Compound & Space group & Case & Functional & Unrelaxed formation energy [eV] \\
\hline
hexagonal Al23V4 & P63/mmc, hexagonal & neutral vacancy on the Al sublattice, Al-rich & ML-DFT-r2SCAN & 1.1 \\
orthorhombic As4Ca3Sc4 & Immm, orthorhombic & neutral vacancy on the As sublattice, As-rich & ML-DFT-r2SCAN & 4.4 \\
Fe3Si & Fm-3m & neutral Fe vacancy, Fe-rich & ML-DFT-r2SCAN & 1.1 \\
tetragonal AsBaCoF & P4/nmm, tetragonal & neutral vacancy on the Co sublattice, Co-rich & ML-DFT-r2SCAN & 1.0 \\
monoclinic Au3Ca2TlZn3 & Cm, monoclinic & neutral vacancy on the Tl sublattice, Tl-rich & ML-DFT-r2SCAN & 1.0 \\
triclinic Co4O9P12S27 & P-1, triclinic & neutral vacancy on the O sublattice, O-rich & ML-DFT-r2SCAN & 3.5 \\
tetragonal Ag2BeGeTe4 & I-4, tetragonal & neutral vacancy on the Ag sublattice, Ag-rich & ML-r2SCAN+rVV10 & 0.7 \\
monoclinic CuS8Ti4 & C2/m, monoclinic & neutral vacancy on the S sublattice, S-rich & ML-DFT-r2SCAN & 3.3 \\
tetragonal N4O3Sc2Si3 & P-421m, tetragonal & neutral vacancy on the N sublattice, N-rich & ML-DFT-r2SCAN & 5 \\
η-CMo6Ni6 & - & neutral vacancy on the Ni sublattice, Ni-rich & ML-DFT-r2SCAN & 2.0 \\
orthorhombic hafnium germanate (HfGeO4) & Cmmm, orthorhombic & neutral vacancy on the Ge sublattice, Ge-rich & ML-DFT-r2SCAN & 14 \\
rhombohedral Se3SnTe3Y8 & R-3m, rhombohedral & neutral vacancy on the Te sublattice, Te-rich & ML-r2SCAN+rVV10 & 4.2 \\
HfGe2Ga4 & I4/mmm & neutral Ga vacancy, Ga-rich & ML-DFT-r2SCAN & 0.7 \\
hexagonal BiSb3Zr5 & P63/mcm, hexagonal & neutral vacancy on the Zr sublattice, Zr-rich & ML-DFT-r2SCAN & 1.1 \\
orthorhombic Ba3Pd & Cmcm, orthorhombic & neutral vacancy on the Pd sublattice, Pd-rich & ML-DFT-r2SCAN & 1.4 \\
TiNiSi-type NbOsSi & - & neutral vacancy on the Nb sublattice, Nb-rich & ML-DFT-r2SCAN & 3.3 \\
tetragonal lanthanum oxide fluoride (LaOF) & P4/nmm, tetragonal & neutral vacancy on the F sublattice, F-rich & ML-DFT-r2SCAN & 7 \\
orthorhombic C4Ru3Ta & Cmmm, orthorhombic & neutral vacancy on the Ru sublattice, Ru-rich & ML-DFT-r2SCAN & 3.3 \\
tetragonal Cu4Nb5S4 & I4/m, tetragonal & neutral vacancy on the Cu sublattice, Cu-rich & ML-DFT-r2SCAN & 0.6 \\
CaAg5 & F-43m & neutral Ag vacancy, Ag-rich & ML-DFT-r2SCAN & 0.8 \\
cubic InIrRu4 & F-43m, cubic & neutral vacancy on the Ru sublattice, Ru-rich & ML-DFT-r2SCAN & 1.2 \\
tetragonal tellurium(IV) oxide (TeO2) & P41212, tetragonal & neutral vacancy on the Te sublattice, Te-rich & ML-DFT-r2SCAN & 9 \\
cubic Cu4Ge3Mg2Mn3Nb3 & P4132, cubic & neutral vacancy on the Nb sublattice, Nb-rich & ML-DFT-r2SCAN & 2.1 \\
rhombohedral yttrium(III) selenate (Y2(SeO4)3) & R-3, rhombohedral & neutral vacancy on the Se sublattice, Se-rich & ML-DFT-r2SCAN & 13 \\
trigonal iridium(IV) selenide (IrSe2) & P-3m1, trigonal & neutral vacancy on the Se sublattice, Se-rich & ML-r2SCAN+rVV10 & 2.4 \\
monoclinic Cu2O14Sr9Zn4 & C2/m, monoclinic & neutral vacancy on the Sr sublattice, Sr-rich & ML-DFT-r2SCAN & 8 \\
rhombohedral Fe8Ga & R-3, rhombohedral & neutral vacancy on the Ga sublattice, Ga-rich & ML-DFT-r2SCAN & 3.0 \\
orthorhombic Co2CuMoSi & Pnma, orthorhombic & neutral vacancy on the Cu sublattice, Cu-rich & ML-DFT-r2SCAN & 1.2 \\
triclinic As2RhScSi2 & P1, triclinic & neutral vacancy on the As sublattice, As-rich & ML-DFT-r2SCAN & 3.0 \\
monoclinic FO4PaV & C2/m, monoclinic & neutral vacancy on the F sublattice, F-rich & ML-DFT-r2SCAN & 6 \\
cubic Co2GaW & Fm-3m, cubic & neutral vacancy on the Ga sublattice, Ga-rich & ML-DFT-r2SCAN & 2.9 \\
cubic AlNY3 & Pm-3m, cubic & neutral vacancy on the Al sublattice, Al-rich & ML-r2SCAN+rVV10 & 3.9 \\